| crystal | space group | theory | 650 nm reflectance [%] |
|---|---|---|---|
| In8Pd4Y | I4/mmm | ML-r²SCAN | 61 |
| AuPtIr8Ba2N18 | C2 | ML-r²SCAN | 34 |
| Sn5S4 | R-3m | ML-r²SCAN | 49 |
| NiAu5Cu4 | P4/mmm | ML-r²SCAN | 73 |
| Zn2Be | Imma | ML-r²SCAN | 64 |
| Sc2N3Zn | P-3m1 | ML-r²SCAN | 19 |
| AgIn6Zn2Sc4Mg3 | P4/mmm | ML-r²SCAN | 61 |
| Al2HfY4LaN2 | Pmmm | ML-r²SCAN | 56 |
| Sc4Si2Pd6Au3 | P4/mmm | ML-r²SCAN | 53 |
| ThSc4Co5 | P4/mmm | ML-r²SCAN | 48 |
| Nb4TeCS4 | C2/m | ML-r2SCAN+rVV10 | 43 |
| Al8RhY2 | P4/mmm | ML-r²SCAN | 55 |